Output of a DFT surrogate for real and hypothetical materials (not simulated directly).

compound	space group	case	theory	remark	result
Pd7Cu6Al16Ti4Sc6	Pmmn	-	ML-r2SCAN	-	plasma frequency 2.22 eV
Sn2Cu2Ga3Cr2Ba	P4/nmm	Sn/Cr site exchange, charge: 0	ML-r2SCAN	-	energy to exchange two nearby atoms 1.37 eV
a-SiO2/(Tm,Cs)O_x/a-HfO2 (Tm:Cs = 75:25 in the interlayer)	-	-	ML-r2SCAN	a learned potential made the glass; this method failed a lab check; the HfO2 is largely crystalline	threshold shift -0.645 V
MnNa2S3	C2/m	(010) facet	ML-r2SCAN	-	ionization energy 5.06 eV